Rough figures, taken from calculations and perturbed at random.

The table lists the approximate HSE06+SOC band offset VBM(In0.5Ga0.5Sb) − VBM(InSb) for the InxGa1−xSb (x = 0.5)/InSb heterojunction (substrate: In0.8125Ga0.1875Sb(001)) (remark: a layer has next to no gap) as -0.30 eV.
Turning to Al0.75Ga0.25N/Al0.9375Ga0.0625N on Al0.9375Ga0.0625N(0001) (remark: this method failed a lab check: barrier for holes), the approximate HSE06+SOC band offset VBM(Al0.75Ga0.25N) − VBM(Al0.9375Ga0.0625N) amounts to 0.27 eV.
Q: What is the approximate dielectric-dependent hybrid+SOC band offset VBM(La0.5Y0.5ScO3) − VBM(KTaO3) for La0.5Y0.5ScO3/KTaO3 on KTaO3(001)? A: about -0.08 eV.
In approximate HSE06+SOC, the band offset VBM(Hg0.4375Cd0.5625S) − VBM(CdS) associated with Hg0.4375Cd0.5625S/CdS on CdS0.6875Se0.3125(001) is 0.19 eV.
For the band offset VBM(In0.125Al0.125Ga0.75As) − VBM(In0.4375Al0.5625As0.0625P0.9375) for the In0.125Al0.125Ga0.75As/In0.4375Al0.5625As0.0625P0.9375 heterojunction (substrate: GaAs(001)), the approximate HSE06+SOC value is about 0.8 eV.
The approximate dielectric-dependent hybrid+SOC number for the band offset VBM(β-Al0.75In0.5Ga0.75O3) − VBM(β-In0.5Ga1.5O3) of the β-Al0.75In0.5Ga0.75O3/β-(InxGa1−x)2O3 (x = 0.25) heterojunction (substrate: β-Al0.75In0.5Ga0.75O3(010)) (remark: this method failed a lab check: barrier for holes) is about -0.19 eV.
For the band offset VBM(In0.375Al0.375Ga0.25P) − VBM(In0.25Ga0.75As0.1875P0.8125) for the In0.375Al0.375Ga0.25P/In0.25Ga0.75As0.1875P0.8125 heterojunction (substrate: GaAs(001)), the approximate HSE06+SOC value is -0.3 eV.
In approximate HSE06+SOC, the band offset VBM(InAs0.8125P0.1875) − VBM(In0.75Al0.25As) associated with the InAs1−xPx (x = 0.1875)/InxAl1−xAs (x = 0.75) heterojunction (substrate: GaSb(001)) is about -0.10 eV.
The short answer is that the approximate HSE06+SOC band offset VBM(GaP) − VBM(Al0.8125Ga0.1875As) for the GaP/AlxGa1−xAs (x = 0.8125) heterojunction (substrate: Al0.9375Ga0.0625P(001)) is -0.02 eV.
